Estimated by a model fitted to DFT

Calculations on a N_O-In_Al pair in alpha-Al2O3 (R-3c) with ML-predicted DFT-HSE06 (remark: shallow levels aren't counted) yield a (4+/3+) CTL above the VBM of 0.29 eV.